Q: What does ML-DFT-r2SCAN give for NaBaAlTeO6 (space group F-43m)?
A: The electronic polarisability is 13.2 Å³ per formula unit.

Task: estimate the ML-r2SCAN+rVV10 result for orthorhombic Ca3SbP (space group Pmma).
Answer: elastic constant (C66) 29.8 GPa

Task: estimate the ML-DFT-r2SCAN result for hexagonal Pd3Mg2La (space group P6/mmm).
Answer: interband ε2 (5 eV) 5.22

Task: estimate the ML-DFT-r2SCAN result for hexagonal ordered Hf0.5Zr0.5Pd2Sn (space group P-6m2).
Answer: formation energy with spin-orbit coupling -0.73 eV/atom

Q: What does ML-DFT-r2SCAN give for tetragonal InZn2SrGe (space group I4mm)?
A: The elastic constant (C66) is 31.9 GPa.

Q: What does ML-DFT-r2SCAN give for SiTiCu6 (space group P4/mmm)?
A: The Debye temperature is 406 K.

Q: What does ML-DFT-r2SCAN give for Hf3NbNi8 (space group R3m)?
A: The magnetisation is 0.099 T.

Q: What does ML-DFT-r2SCAN give for tetragonal Pt2ScGe2 (space group I4/mmm)?
A: The interband ε2 (0.5 eV) is 46.

Q: What does ML-r2SCAN+rVV10 shifted to the HSE06 gap give for US2Br2 (space group P-1)?
A: The birefringence at 589 nm is 0.230.

Task: estimate the ML-DFT-r2SCAN result for rhombohedral Mo3Zn6Be6Sr3N16 (space group R3).
Answer: electron Frohlich coupling 2.04

Task: estimate the ML-DFT-r2SCAN result for TiZrB4 (space group Immm).
Answer: Poisson ratio 0.133

Task: estimate the ML-r2SCAN+rVV10 with HSE06 band edges result for a Zn-on-Ca antisite (ZnCa) in monoclinic ZnCa5S6 (space group C2/m) (in the growth that favours it most) (remark: further charges may be stable).
Answer: formation energy with Fermi level at valence band top (charge 0) 0.61 eV

Task: estimate the ML-DFT-r2SCAN result for Pd3AgS (space group Pma2).
Answer: interband ε2 (1 eV) 29.6

Q: What does ML-DFT-r2SCAN give for AgAsS2 (space group P21)?
A: The density is 4.62 g/cm³.

Q: What does ML-r2SCAN+rVV10 give for trigonal SmRa2RbSb2Se7 (space group P3)?
A: The longitudinal sound speed is 2.91 km/s.

Task: estimate the ML-DFT-r2SCAN result for tetragonal Zn2IrRhCo2Mn2 (space group P-4m2).
Answer: permittivity at 633 nm (ε2) 25.3

Task: estimate the ML-r2SCAN+rVV10 shifted to the HSE06 gap result for monoclinic ordered Hf0.5Zr0.5Se0.5S2.5 (space group Pm).
Answer: onset of direct absorption at 1 per μm 2.15 eV

Task: estimate the ML-r2SCAN+U result for rhombohedral MoVCr2O6 (space group R3).
Answer: highest longitudinal phonon frequency at gamma 684 cm-1

Task: estimate the ML-r2SCAN+rVV10 result for tetragonal ZnUMg2 (space group I-4m2).
Answer: largest atomic moment 2.36 μB

Q: What does ML-DFT-r2SCAN give for monoclinic SnPt2La2 (space group Pc)?
A: The daylight through a 10 nm film is 29.3 %.

Task: estimate the ML-DFT-r2SCAN result for Na9Ti6Al2Os15Pb6 (space group P31m).
Answer: magnetic moment 0.000 μB per atom

Task: estimate the ML-DFT-r2SCAN result for cubic Ti2Zr (space group Fd-3m).
Answer: bulk over shear modulus 3.02

Q: What does ML-DFT-r2SCAN give for orthorhombic W2Mo8Nb2Sr3 (space group Cccm)?
A: The elastic constant (C66) is 44.2 GPa.

Q: What does ML-DFT-r2SCAN give for tetragonal SrZnCu2Se4 (space group I-42m)?
A: The reflectance (633 nm) is 12.2 %.